Ho5NiGa2 in Pbam was studied in ML-r2SCAN, where its interband contribution to ε2 at 2 eV equals 16.9.
Within ML-r2SCAN, V4Ag2Mo6Pd30Au3 in P-6m2 is found to have an interband contribution to ε2 at 2 eV of 30.2.
MoCoNi14 in Amm2 was studied in ML-r2SCAN, where its interband contribution to ε2 at 2 eV equals 29.0.
YGa2PdSi in P4/mmm was studied in ML-r2SCAN, where its interband contribution to ε2 at 2 eV equals 23.6.
Within ML-r2SCAN, ScZr2Pd9 in P4/mmm is found to have an interband contribution to ε2 at 2 eV of 42.0.
Sc5BiTe2Pt2Se3 in P21/m was studied in ML-r²SCAN+rVV10, where its interband contribution to ε2 at 2 eV equals 9.9.
Within ML-r2SCAN, Cu6Ga5Ni in Immm is found to have an interband contribution to ε2 at 2 eV of 20.9.
Within ML-r2SCAN, Sr2ZrIn2 in P4/mbm is found to have an interband contribution to ε2 at 2 eV of 11.9.
CaAlBi2 in Cmce was studied in ML-r2SCAN, where its interband contribution to ε2 at 2 eV equals 22.2.
Sc3FePd3Pt3Rh2 in F-43m was studied in ML-r2SCAN, where its interband contribution to ε2 at 2 eV equals 21.5.
Hf3TiSb2P2 in P3m1 was studied in ML-r2SCAN, where its interband contribution to ε2 at 2 eV equals 16.2.
YRh3Al2 in P6/mmm was studied in ML-r2SCAN, where its interband contribution to ε2 at 2 eV equals 15.5.